Formula; Symmetry; Method; Static dielectric constant
TlBiSi2O6; P-1, #2; ML-DFT-r2SCAN; 15.9